Estimates, from a fitted model

# ML-estimated Debye temperature [kelvins]; ML-estimated total thermal conductivity [W/(m K)]; ML-estimated polycrystalline bulk modulus [GPa]; ML-estimated volume per atom [Å³]; ML-estimated formation enthalpy [eV/atom]
intermetallic ErVZr: 210 8.0 72 22.3 -0.01
Na2Ga2Sb3: 194 1.43 28.9 27.6 -0.34
Si2Pt: 361 30.1 171 15.51 -0.44
lanthanum nickel zinc germanide (LaNi2Zn1.8Ge0.2): 258 16.4 89 17.27 -0.40
strontium antimonide (SrSb2): 203 1.25 32.9 31.4 -0.70
Tl3B3Sb4S16: 178 0.85 19.1 24.0 -0.36
aluminum cadmium germanide (AlCdGe): 233 25.7 66 20.1 -0.02
La2GeNiI2O11: 336 1.45 81 14.17 -1.89
W5P0.2In2.8: 284 11.2 191 17.44 0.19
Sr2CdCu2As2O2: 256 2.10 70 17.78 -1.36
intermetallic Ta0.4Nb0.6: 256 45.2 179 18.07 -0.05
Mg2.99Y0.01Sb1.56Bi0.44: 208 1.26 41.4 26.5 -0.46
intermetallic ZrIn2Ir3 (P6/mmm, no. 191): 283 13.7 196 17.62 -0.55
intermetallic TmNiAu2: 220 28.2 131 17.30 -0.60
ZnSe3As: 199 1.29 31.9 24.2 -0.36
intermetallic Hf2Hg17: 100 12.2 54 22.2 -0.08
intermetallic BaAu2Bi2: 132 11.1 57 27.6 -0.54
Co2V2Sb2O: 316 3.97 128 14.70 -0.69
intermetallic ScTaZr: 239 15.4 93 21.8 -0.06
lanthanum iridium germanide (LaIrGe): 207 3.97 119 22.0 -0.90
copper mercury oxide (CuHgO2): 207 4.35 71 13.20 -0.61
intermetallic PrDyMg5: 282 19.8 42.5 25.6 -0.14
TmB2N: 564 25.3 183 10.09 -1.15
PPbS2 (P6_3/mmc, no. 194): 184 1.03 32.2 23.6 -0.40